tetragonal HfO<sub>2</sub>(100) grown on orthorhombic Sr<sub>2</sub>Sn(101); ML-r2SCAN+rVV10 with HSE06 band edges; valence offset (film less substrate): -4.70 eV
K<sub>3</sub>TiOF<sub>5</sub> in Cm; ML-r2SCAN, quasi-harmonic to first order; mean linear thermal expansion at 300 K by r2SCAN: 29.3 10⁻⁶/K
amorphous Si<sub>0.8</sub>Al<sub>0.1</sub>Ba<sub>0.1</sub>O<sub>1.439</sub>N<sub>0.274</sub>; ML-r2SCAN (remark: a learned potential made the glass); static dielectric constant: 6.13
strontium copper titanium oxide Sr<sub>16</sub>CuTi<sub>7</sub>O<sub>32</sub> in P2/m; ML-PBE0; formation energy: -2.99 eV per atom